# Values estimated by a neural network for materials that may not exist (not calculations)

Compound; Symmetry; Functional; Average electron effective mass [m0]
monoclinic C12H32CaO19; C2; ML-r2SCAN+rVV10; 8